Machine-learning estimates, not calculations

| crystal | method | remark | work of separation [J/m²] |
|---|---|---|---|
| WB (001)/Ag2ZnSiS4 (010) interface | ML-predicted r2SCAN+rVV10 | this method failed a lab check: work of separation | 1.3 |
| Fm-3m CaS(100) on Fm-3m Li2Se(110) | ML-predicted r2SCAN+rVV10 | - | 0.8 |
| Tm (0001)/Tl2PtCl6 (111) interface | ML-predicted r2SCAN+rVV10 | this method failed a lab check: work of separation | 2.8 |
| Pt3Sn (111) coating on Pb-terminated tetragonal perovskite-type PbTiO3 (100) | ML-predicted r2SCAN+rVV10 | this method failed a lab check: a work of adhesion's change between two substrates | 0.8 |
| monoclinic HfO2 (10-1)/CaZn2As2 (10-11) interface | ML-predicted r2SCAN+rVV10 | - | 1 |
| BeSe (110)/Rb2PbCl6 (110) interface | ML-predicted r2SCAN+rVV10 | - | 0.4 |
| ZnRh2O4 (100)/RuSe2 (100) interface | ML-predicted r2SCAN+rVV10 | - | 1.9 |
| NiTe2 (0001)/Ba3SnO (111) interface | ML-predicted r2SCAN+rVV10 | - | 1.5 |
| In (101) coating on zabuyelite-type Li2CO3 (001) | ML-predicted r2SCAN+rVV10 | this method failed a lab check: a work of adhesion's change between two substrates | 0.4 |
| Ru5Si3 (110)/Sr3As4 (010) interface | ML-predicted r2SCAN+rVV10 | this method failed a lab check: work of separation | 2.3 |
| ScGe2 (010)/HfSe3 (001) interface | ML-predicted r2SCAN+rVV10 | this method failed a lab check: work of separation | 1.6 |
| Rh (110)/CaTi2O4 (021) interface | ML-predicted r2SCAN+rVV10 | - | 4 |
| I4/m Nb5Te4(110) on Fd-3m LiGa(111) | ML-predicted r2SCAN+rVV10 | - | 0.6 |
| R-3m RbLuS2(0001) on R-3m Tl2O(0001) | ML-predicted r2SCAN+rVV10 | - | 0.2 |
| Au(001) on RuO2(100) (rutile structure) | ML-predicted r2SCAN+rVV10 | this method has passed no lab check, and failed one on pairs that react | 1 |
| La3TaO7 (100)/LiCl (100) interface | ML-predicted r2SCAN+rVV10 | - | 0.4 |
| Pt (110)/SrMg2As2 (10-11) interface | ML-predicted r2SCAN+rVV10 | this method failed a lab check: work of separation | 2.5 |
| Pm-3m HoTl(110) on I4/m Ti5Te4(110) | ML-predicted r2SCAN+rVV10 | - | 1.2 |
| P-3m1 Ni2In3(10-10) on R-3 MgTiO3(0001) | ML-predicted r2SCAN+rVV10 | this method failed a lab check: work of separation | 1.1 |
| R-3m Sb(0001) on P-3m1 CaZn2As2(10-11) | ML-predicted r2SCAN+rVV10 | this method failed a lab check: work of separation | 0.5 |
| Cr3Si (111)/CaSc2O4 (100) interface | ML-predicted r2SCAN+rVV10 | this method failed a lab check: work of separation | 1.7 |
| Pt3Sn (111) coating on molybdenum disilicide-type WSi2 (101) | ML-predicted r2SCAN+rVV10 | this method has passed no lab check, and failed one on pairs that react | 3.3 |
| Fe (110) coating on fluorite-type CoSi2 (110) | ML-predicted r2SCAN+rVV10 | this method has passed no lab check, and failed one on pairs that react | 4 |
| trigonal SiO2 (10-11)/Li2CN2 (101) interface | ML-predicted r2SCAN+rVV10 | - | 2 |